Surrogate-model predictions

ML-r2SCAN+rVV10 run on Fm-3m Ni(100) on P-62m Pd2Si(11-21) finished: work of separation = 4 J/m^2
ML-r2SCAN+rVV10 run on NiMnSb(100) (F-43m) on Sr3Sn2O7(100) (Cmcm) (remark: this method failed a lab check: work of separation) finished: work of separation = 1.8 J/m^2
ML-r2SCAN+rVV10 run on PdCu3(100) (Pm-3m) on NbGe2(0001) (P6222) finished: work of separation = 3.3 J/m^2
ML-r2SCAN+rVV10 run on SrZn2As2(10-11) (P-3m1) on TlBiS2(01-12) (R-3m) finished: work of separation = 0.6 J/m^2
ML-r2SCAN+rVV10 run on P-6m2 WC(10-11) on Pnma Co2Si(100) finished: work of separation = 5.6 J/m^2
ML-r2SCAN+rVV10 run on Nb3Ge(111) (Pm-3n) on FeRh(100) (Pm-3m) finished: work of separation = 3.8 J/m^2
ML-r2SCAN+rVV10 run on Co(0001) (P63/mmc) on ZnS(0001)A (P63mc) [4H polytype] (remark: this method failed a lab check: work of separation) finished: work of separation = 1.6 J/m^2
ML-r2SCAN+rVV10 run on GaO2H(100) (Pnma) on PbTe(100) (Fm-3m) finished: work of separation = 0.4 J/m^2
ML-r2SCAN+rVV10 run on Ir2Si(001) (Pnma) on YIr2(100) (Fd-3m) finished: work of separation = 4 J/m^2
ML-r2SCAN+rVV10 run on MoB2(01-12) (R-3m) on NaHF2(11-20) (R-3m) (remark: this method failed a lab check: work of separation) finished: work of separation = 0.9 J/m^2
ML-r2SCAN+rVV10 run on Ta3B2(110) (P4/mbm) on BiF3(010) (Pnma) (remark: this method failed a lab check: work of separation) finished: work of separation = 2 J/m^2
ML-r2SCAN+rVV10 run on Nb3S4(11-20) (P63/m) on NbRu(110) (P4/mmm) finished: work of separation = 2.6 J/m^2
ML-r2SCAN+rVV10 run on AgMg(110) on top of Ta-terminated CuAl2-structured Ta2B(001) (remark: this method has passed no lab check, and failed one on pairs that react) finished: work of separation = 2.8 J/m^2
ML-r2SCAN+rVV10 run on Cmcm DyCl3(001) on R-3m GaGeTe(0001) finished: work of separation = 0.1 J/m^2
ML-r2SCAN+rVV10 run on FeCo(110) (Pm-3m) on BaCO3(001) (Pnma) (remark: this method failed a lab check: work of separation) finished: work of separation = 0.4 J/m^2
ML-r2SCAN+rVV10 run on TiGa3(112) (I4/mmm) on FeNi3(110) (Pm-3m) finished: work of separation = 4.2 J/m^2